Values estimated by a neural network for materials that may not exist (not first-principles results):

With ML-r²SCAN+rVV10 and r²SCAN, we obtain for orthorhombic Sr<sub>2</sub>MgSbAs (Cmc2<sub>1</sub>) a strongest infrared line's intensity of 268 km/mol. Calculations on Cr2PbS3O13 (P21/c) with ML-DFT-r2SCAN yield a strongest infrared line's intensity of 2632 km/mol. Calculations on monoclinic Al<sub>4</sub>Zn<sub>3</sub>Ga<sub>2</sub>Se<sub>12</sub> (P2) with ML-r²SCAN+rVV10 and r²SCAN yield a strongest infrared line's intensity of 772 km/mol. With ML-DFT-r2SCAN, we obtain for tetragonal YSnTaO<sub>6</sub> (P4<sub>2</sub>nm) a strongest infrared line's intensity of 2624 km/mol. With ML-r²SCAN+U, we obtain for monoclinic Mn<sub>3</sub>SiO<sub>8</sub> (C2/c) a strongest infrared line's intensity of 3310 km/mol. With ML-r²SCAN+rVV10 and r²SCAN, we obtain for Cd3HgTe4 (Pmn21) a strongest infrared line's intensity of 210 km/mol. With ML-DFT-r2SCAN, we obtain for orthorhombic Ni<sub>2</sub>(BO<sub>3</sub>)F (Pnma) a strongest infrared line's intensity of 1320 km/mol. With ML-r²SCAN and HSE06, we obtain for trigonal Na<sub>2</sub>NbF<sub>6</sub> (P-31m) a strongest infrared line's intensity of 909 km/mol. Calculations on Ge2MoO7 (P1) with ML-DFT-r2SCAN yield a strongest infrared line's intensity of 1785 km/mol. Calculations on triclinic NiV<sub>2</sub>F<sub>12</sub> (P-1) with ML-r²SCAN+U+rVV10 and HSE06 yield a strongest infrared line's intensity of 1325 km/mol. With ML-PBEsol+U, we obtain for tetragonal AmOI (P4/nmm) a strongest infrared line's intensity of 1203 km/mol. With ML-r²SCAN+U and HSE06, we obtain for orthorhombic GaVS<sub>3</sub> (Cmcm) a strongest infrared line's intensity of 478 km/mol.